Neural-network predictions:

InAlAs2(001) contacted by ScSn2 was studied in ML-r²SCAN with HSE06 band edges (remark: this method failed a lab check), where its n-type barrier height equals 0.21 eV.
Within ML-r²SCAN with hybrid band edges, the SiGe3–a-Hf0.7P0.3O1.85 interface (remark: a learned potential made the glass; this method failed a lab check) is found to have a conduction band offset (insulator minus the semiconductor) of 2.86 eV.
Within ML-r²SCAN+rVV10, Ba2Te2Se5 (Imma) is found to have an E_f of -1.05 eV/atom.
Within ML-r2SCAN, CdMgS2 (Pna21) is found to have a high-frequency dielectric constant ε∞ (r2SCAN) of 4.49.
Within ML-r²SCAN with HSE06 band edges, Al at the Ti position (Al_Ti) in Ti4Ag2O9 (C2/m) (remark: further charges may be stable) is found to have an acceptor ionization energy (0/−1) of 0.77 eV.
Within ML-r2SCAN, P8Zn3OsS12 (P1) is found to have a B0 of 39.0 GPa.
Ti–Pb–Nb–Si–O glass (11.5 at.% Ti, 11.5 at.% Pb, 7.5 at.% Nb, 5.4 at.% Si and 64.1 at.% O) was studied in ML-r²SCAN+rVV10 (remark: a learned potential made the glass), where its per-atom formation energy equals -2.70 eV/atom.
amorphous SiO2/HfO2 with a mixed-oxide dipole layer (50% Al, 50% Te) was studied in ML-r2SCAN (remark: a learned potential made the glass; this method failed a lab check; the HfO2 is largely crystalline), where its threshold voltage shift equals -0.374 V.
Sc8Fe4Ni9Pt3 (P-3m1) was studied in ML-r2SCAN, where its B0 equals 141 GPa.
Within ML-r²SCAN+rVV10, InAcS3(102) surface (Pnma) (from the bulk band edges) is found to have an E_vac − E_VBM of 6.06 eV.
U2Ra2O7 (R3m) was studied in ML-r²SCAN+U, where its estimated energy gap equals 2.05 eV.
Within ML-r²SCAN with HSE06's shift, GeAsSe glass (atomic ratio Ge:As:Se = 57:12:31) (remark: a learned potential made the glass; this method failed a lab check) is found to have an estimated optical band gap (Tauc) of 0.54 eV.
Within ML-r²SCAN+rVV10 with HSE06 band edges, Al at the Zn position (Al_Zn) in ZnHg3S4 (P-43m) (in the growth that favours it most) (remark: further charges may be stable) is found to have a defect formation enthalpy with the Fermi energy at midgap of -0.59 eV.
Within ML-r2SCAN, SrAsO2Cl (P21/m) is found to have a high-frequency dielectric constant ε∞ (r2SCAN) of 3.41.
Within ML-DD-RSH-CAM, F at the S position (F_S) in BiYNa2S4 (P21) (remark: further charges may be stable) is found to have a trap level Et − Ev (+1/0) of 2.34 eV.
Ni2S7 (P-31m) was studied in ML-HSE06, where its estimated energy gap equals 0.00 eV.
Sr2PtAmO6 (P21/c) was studied in ML-r2SCAN, where its estimated energy gap equals 0.28 eV.
CeIr5 (P6/mmm) was studied in ML-r2SCAN, where its plasma frequency equals 4.49 eV.
Within ML-r²SCAN+rVV10 with HSE06 band edges, Fm-3m ErSb(100) on I-42m Cu2CdGeSe4(001) (remark: this method failed a lab check; 4f levels left out) is found to have an n-type barrier height of 0.09 eV.
Within ML-r2SCAN, Ni3Pt on amorphous ZrO2 (remark: a learned potential made the glass) is found to have an ideal work of separation with unrelaxed surfaces of 1.90 J m⁻².
Within ML-r2SCAN, CsV3O12Se2(0001) surface (P-3m1) (from the bulk band edges) is found to have an E_vac − E_VBM of 5.79 eV.
Li2PdSb (F-43m) was studied in ML-r2SCAN, where its shear modulus of elasticity equals 32.3 GPa.
Cd2SeTe(110) contacted by PdIn was studied in ML-r2SCAN, where its areal energy density of the interface equals 0.69 J m⁻².
Within ML-r2SCAN, the (101) surface of NbVPt2 (P4/mmm) is found to have a WF of 4.39 eV.